amorphous Sn0.6Al0.4S1.8 on GaN by ML-r2SCAN with hybrid band edges (remark: a learned potential made the glass; this method failed a lab check) => conduction band offset (CBO, barrier for electrons) 0.68 eV
amorphous Ti57Fe43 oxide by ML-r²SCAN (remark: a learned potential made the glass) => ε_s 25.0